Estimates, from a fitted model

Columns: ML-estimated band gap [electronvolts]; ML-estimated incompressibility [gigapascals]; ML-estimated Debye temperature [K]
Gd2SnSb4Pt4S16: 1.1 49.6 227
O8SbSi2V: 2.6 64 491
Ga1.94Sc0.06O3: 5.1 188 566
Cs2Si0.8Ge0.2P2: 1.8 19.0 163
F2: 6.1 4.01 157
Cu0.68Ag0.32InTe2: 0.9 39.5 181
Ca3InS4Cl: 3.2 47.1 294
Zn0.25Cd0.75C2O4: 4.2 54 357
LiNb3S12Se4: 1.4 23.4 221
AgCsHfS3: 2.0 36.2 190
Sr3As3S10F: 2.4 32.4 249
Zn0.7Pd0.3Cu2SiTe4: 1.0 54 223
Ba4Cl2S9Si3: 3.8 32.3 233
Br3Cl3Na2Sn: 3.0 13.1 153
Cd3Ge2Na2S8: 2.9 32.7 225
Ga0.85Al0.15O: 3.8 116 431
Sb6.4As1.6O23: 3.5 105 469
AlBiMgTe: 1.3 44.1 201
Se0.89Te0.11: 1.6 16.6 158
Pb2PdS6: 0.9 41.8 202
Ba3MgPt0.92Pd0.08O6 [R-3c]: 2.5 110 345
Cl9K3Lu2: 6.6 19.2 186
H2WS4: 2.2 12.7 181
NdBa2TaO6: 4.4 139 355
Sr2.75Ba0.25GeSb2Se8: 1.1 33.9 198
LaTa0.9Sb0.1O4 [C2/c]: 4.3 138 386
Fe3H4N2O13Tb: 2.4 79 412
Cd0.91Hg0.09Te: 1.1 40.6 156
B3Ba6LaO12: 5.0 74 294
FeSbTe4: 0.22 34.4 181
Lu2Cd0.44Sn0.56S4: 2.2 71 240
Br12MoTe2: 1.8 11.6 121